ML-r2SCAN with HSE06 band edges gives a Rh2P/Ge(111) Schottky contact (remark: this method failed a lab check) a hole barrier of 0.06 eV. ML-r2SCAN predicts that MgVNi2C (space group P4/mmm) has a permittivity at 633 nm (ε1) of 2.0. ML-r2SCAN + spin-orbit coupling predicts that Cs2GeSe3 (space group C2/m) has a r2SCAN gap with the coupling of 1.95 eV. ML-r2SCAN predicts that HfSnZn14 (space group Amm2) has a reflectance (450 nm) of 74.3 %. ML-r2SCAN gives MgRhIr (space group Imma) a reflectance (650 nm) of 68.5 %. ML-r2SCAN gives Sr2Bi8Ge (space group Amm2) a daylight through a 10 nm film of 19.1 %. ML-r2SCAN+rVV10 and r2SCAN gives Lu2Mg5HgTe9 (space group Pbcm) a total infrared intensity of 4878 km/mol. ML-r2SCAN+rVV10 and r2SCAN predicts that USeBr2O (space group P-3m1) has a mean longitudinal polar phonon of 27.0 meV. ML-r2SCAN gives Pd3MgNi8 (space group R3m) a volume of 12.2 Å³/atom. ML-r2SCAN gives Ag2SiTeO6 (space group R3) an isochoric specific heat at 298 K of 0.390 J/(g K). ML-r2SCAN predicts that Mg7Zr2Ti3B18Pt (space group Pmm2) has a mean interband ε2 from 800 to 2500 nm of 23.8. ML-r2SCAN predicts that CuMnIr4Ga2 (space group P4/mmm) has a universal anisotropy index of 0.78.